These calculated values have been blurred a little, so none is exact

Within approximate r2SCAN, Pd migration by the interstitial mechanism in HfO2 (P21/c) (monoclinic, charge +2) is found to have a migration barrier (within the (1 0 0) plane) of 3.73 eV.

Within approximate r2SCAN, interstitially diffusing Mo in charge state +2 in In0.5Ga0.5As, with In and Ga in alternate (001) planes (the real alloy is mostly random) (unpaired electrons: 2) (remark: The search reached its limit of time before it had tried every likely hop, so a lower path is likelier than usual; If the spin changes on the way, to 4 unpaired electrons, the barrier in r2SCAN could be as low as 0.62 eV; If the spin changes on the way, to 4 unpaired electrons, the barrier in HSE06 could be as low as 0.62 eV) is found to have a rate-limiting migration barrier (within the (0 0 1) plane) of 0.86 eV.

The interstitial Ni atom with charge +2 in GeO2 (P42/mnm) (rutile, unpaired electrons: 2) was studied in approximate r2SCAN (remark: By the program's test, r2SCAN's top is a crossing of two electronic states, and not a smooth saddle), where its migration barrier (along [0 0 1]) equals 1.22 eV.

Co in interstitial configuration, q = +2 in GaN (wurtzite, unpaired electrons: 3) was studied in approximate HSE06, where its hopping barrier for long-range diffusion (within the (0 0 1) plane) equals 1.69 eV.

Br on interstitial sites in charge state -1 in BeO (wurtzite) was studied in approximate HSE06, where its long-range migration barrier (in all three dimensions) equals 2.73 eV.

Within approximate r2SCAN, migration of interstitial indium in BN (P63/mmc) (hexagonal, charge +1) is found to have a rate-limiting migration barrier (within the (0 0 1) plane) of 0.55 eV.

Interstitially diffusing Mg [+2] in β-Si3N4 was studied in approximate r2SCAN, where its migration enthalpy (along [0 0 1]) equals 0.62 eV.

Within approximate r2SCAN, the Bi_Ge-V_Ge pair [-2] in germanium (unpaired electrons: 1) (remark: At the lowest form or the saddle a carrier is only weakly bound, and spreads over much of the supercell; The program warned of excitonic_instability at the lowest form or on the highest hop, so an electronic state may not be the lowest) is found to have a hopping barrier for long-range diffusion (in all three dimensions) of 1.08 eV.

Within approximate HSE06, F on the O site paired with a O vacancy [+3] in SnO2 (P42/mnm) (rutile) (remark: The guest and the vacancy have formal charges of one sign, so they may repel, and be kept together only by the definition) is found to have a rate-limiting migration barrier (in all three dimensions) of 1.22 eV.

Si(i) with charge +2 in litharge-type SnO was studied in approximate HSE06 (remark: r2SCAN's barrier changed by +0.76 eV from the smaller supercell to the larger, so it may not be converged in the cell's size; The r2SCAN search in 216 sites also met a path whose top is at only about 1.3 eV), where its kinetic barrier to long-range diffusion (within the (0 0 1) plane) equals 1.94 eV.

The Cr interstitial [+1] in SiC (P63mc) (4H, unpaired electrons: 1) was studied in approximate r2SCAN (remark: If the spin changes on the way, to 3 unpaired electrons, the barrier in r2SCAN could be as low as 3.01 eV; If the spin changes on the way, to 3 unpaired electrons, the barrier in HSE06 could be as low as 3.01 eV; If the spin changes on the way, to 5 unpaired electrons, the barrier in r2SCAN in the smaller cell could be as low as 3.12 eV), where its energy barrier for diffusion (excluding formation) (within the (0 0 1) plane) equals 3.33 eV.

Interstitially diffusing Al in charge state +3 in α-quartz SiO2 was studied in approximate r2SCAN, where its hopping barrier for long-range diffusion (along [0 0 1]) equals 0.53 eV.

Within approximate r2SCAN, Ga migration by the vacancy mechanism in TaC (Fm-3m) (rock-salt, on Ta's site, paired with a vacancy of Ta) (remark: The lowest form has the vacancy as far from the guest as the definition allows, so they may repel, and be kept together only by the definition) is found to have an energy barrier for diffusion (excluding formation) (in all three dimensions) of 4.87 eV.

Mobile interstitial S carrying total charge 0 in Si2N2O (orthorhombic) was studied in approximate HSE06, where its migration energy (along [0 0 1]) equals 0.2 eV.

Within approximate r2SCAN, Fe_i carrying total charge +3 in Y3Al5O12 (garnet, unpaired electrons: 5) is found to have a migration enthalpy (in all three dimensions) of 1.31 eV.

Within approximate HSE06, Mo_i in the +6 charge state in In2O3 (bixbyite) (remark: r2SCAN's barrier changed by -0.56 eV from the smaller supercell to the larger, so it may not be converged in the cell's size; In r2SCAN another form that isn't compact lies up to 0.7 eV below the one that the barrier counts from; The lowest form's or the saddle's largest moves, in the smaller cell and then in HSE06, add up to over 0.8 Å, so HSE06's value is less sure) is found to have a hopping barrier for long-range diffusion (in all three dimensions) of 1.98 eV.

Diffusing Cu interstitials carrying total charge +1 in bulk 2H-MoS2 was studied in approximate r2SCAN, where its migration enthalpy (within the (0 0 1) plane) equals 0 eV.

Interstitially diffusing He in the 0 charge state in YF3 (Pnma) (orthorhombic) was studied in approximate r2SCAN, where its energy barrier for diffusion (excluding formation) (along [0 1 0]) equals 0.66 eV.

Within approximate r2SCAN, mobile interstitial Ge carrying total charge +4 in SrTiO3 (tetragonal) is found to have a migration barrier (in all three dimensions) of 0.97 eV.